Estimated by a model fitted to DFT

ML-r2SCAN+rVV10 gives Fm-3m Al(110) on P6422 TaSi2(10-11) a work of separation W_sep of 2.38 J m-2.